Surrogate-model predictions

We ran surrogate HSE06 on C on the O site next to a Ca_Al substitution in θ-Al2O3 (remark: shallow levels aren't counted) and found that its ε(-2/-3) referenced to the valence band edge is 5.27 eV.
We ran estimated HSE06 on a Ca_Hf substitution paired with silicon replacing a hafnium atom in Hf0.5Zr0.5O2 in hafnia's polar orthorhombic form, with Hf and Zr in alternate (001) planes and found that its energy gain upon Ca_Hf(-2) + Si_Hf(0) → Ca_Hf–Si_Hf(-2) is 0.54 eV.
We ran ML-r2SCAN on Re atom at an interstitial site in the 0 charge state in bulk hexagonal BN and found that its migration barrier is 0.42 eV.
When a single Al vacancy immediately neighbouring an interstitial Co atom in wurtzite AlN (space group P63mc) is calculated with ML-HSE06 (remark: shallow levels aren't counted), the ε(-1/-2) − E_V is 3.05 eV.
We ran surrogate r2SCAN on vacancy-mediated As_P (V_P partner) [-2] in GaP (space group F-43m) (zinc-blende) and found that its diffusion barrier is 2.76 eV.
We ran ML-estimated HSE06 on the Be_C-Be_i complex in C (space group Fd-3m) and found that its reaction energy gain for Be_C(-2) + Be_i(+1) → Be_C–Be_i(-1) is 3.5 eV.
When the first-neighbour pair formed by an extra O atom between lattice sites and Mg at a site normally held by Si in alpha-quartz SiO2 (space group P3221) is calculated with ML-estimated HSE06 (remark: shallow levels aren't counted), the location of ε(+2/+1) above the valence band edge is 0.98 eV.
When a complex of a Re atom occupying a C site and a vacant Si site in 4H-SiC is calculated with ML-estimated HSE06, the binding energy associated with Re_C(0) + v_Si(-2) → Re_C–v_Si(-2) is 5.95 eV.
We ran ML-estimated HSE06 on W on the Ga sublattice paired with the H_i defect at nearest-neighbour distance in zinc-blende GaAs and found that its defect-pair binding energy for W_Ga(+1) + H_i(+1) → W_Ga–H_i(+2) is 0.68 eV.
We ran estimated HSE06 on a nearest-neighbor pair of sulfur at a germanium site and substitutional rhenium on the germanium sublattice in Ge-I and found that its binding energy (positive if they attract) (Re_Ge(+1) + S_Ge(+2) → Re_Ge–S_Ge(+3)) is 0.81 eV.
We ran ML-estimated HSE06 on an extra, interstitial C atom beside a Lu atom occupying a Zn site in wurtzite ZnO and found that its binding energy for all-neutral constituents is 0.31 eV.
When vanadium migration by the interstitial mechanism in Sc2O3 (space group Ia-3) (bixbyite, charge +2) is calculated with estimated r2SCAN, the migration barrier is 2.3 eV.
When the C-on-Ga substitution adjacent to one Li atom in an interstitial position in wurtzite GaN is calculated with ML-estimated HSE06 (remark: shallow levels aren't counted), the thermodynamic +1/0 level above the valence band is 2.9 eV.
We ran surrogate HSE06 on the Zn_Mo-V_Mo complex in 2H-MoS2 (space group P63/mmc) and found that its binding energy of the pair in charge state -2 is 1.18 eV.
We ran ML-predicted HSE06 on the nearest-neighbour configuration of B substituting for Ga and Si at a site normally held by Ga in β-Ga2O3 and found that its binding energy for E_F pinned at the conduction band's bottom is 0.07 eV.
When substitutional As on the Hf site next to Re at a site normally held by Hf in monoclinic HfO2 is calculated with estimated HSE06, the energy gain upon As_Hf(+1) + Re_Hf(+3) → As_Hf–Re_Hf(+4) is -0.18 eV.